Formula  Symmetry  Method  Result
tetragonal La$_3$IrO$_7$  P4/mbm  ML-HSE06 hybrid DFT  ε$_{inf}$ 5.32
tetragonal Sr$_4$Sb$_2$Se  I-42d  ML-r2SCAN meta-GGA  r2SCAN electronic dielectric constant 7.70
SrRb2SnS4  C2  ML-r2SCAN and r2SCAN+rVV10  ε$_{inf}$ 3.84
monoclinic MgWO$_4$  P2/c  ML-r2SCAN meta-GGA  ε$_{inf}$ 4.12
monoclinic AlIn$_2$GaB$_2$Se$_9$  Cc  ML-r2SCAN meta-GGA  r2SCAN electronic dielectric constant 6.76
orthorhombic Ca$_3$Ge$_2$O$_7$  Cmc2$_1$  ML-r2SCAN meta-GGA  r2SCAN electronic dielectric constant 3.79
monoclinic RbTe$_2$O$_6$  C2/m  ML-r2SCAN meta-GGA  ε$_{inf}$ 4.06
monoclinic Ba$_3$GaN$_3$H$_2$  P2$_1$  ML-HSE06 hybrid DFT  ε$_{inf}$ 5.14
orthorhombic NaLiTiBiPbO$_6$  Fdd2  ML-r2SCANh  ε$_{inf}$ 5.38
rhombohedral Li$_2$MoSnO$_6$  R3  ML-PBE0  ε$_{inf}$ 4.48
YScAlBiB4O12  P-1  ML-r2SCAN meta-GGA  r2SCAN electronic dielectric constant 3.67
HgSmW2O8  C2/c  ML-r2SCAN meta-GGA  r2SCAN electronic dielectric constant 4.67
Na3Mg3Zr7NbN14  R3  ML-r2SCAN meta-GGA  ε$_{inf}$ 8.01
lithium zinc vanadate (LiZnVO4)  P-1  ML-r2SCAN and HSE06  ε$_{inf}$ 3.31
alpha-Sr$_2$P$_2$O$_7$  -  ML-HSE06 hybrid DFT  ε$_{inf}$ 2.53
Ru2SbP3  P1  ML-r2SCAN meta-GGA  ε$_{inf}$ 21.7